β-Ga₂O₃(001) with an Ir₂Si overlayer by ML-r²SCAN with HSE06 band edges (remark: this method failed a lab check) → electron barrier 0.5 eV
diamond(110) with an AgZn overlayer by ML-r²SCAN with HSE06 band edges (remark: this method failed a lab check) → electron barrier 4.1 eV
InP(001) with a Mo₂C overlayer by ML-r²SCAN with HSE06 band edges (remark: this method failed a lab check) → electron barrier 0.3 eV
AlGaN₂(0001) with a TiNi₃ overlayer by ML-r²SCAN with HSE06 band edges (remark: this method failed a lab check) → electron barrier 1.9 eV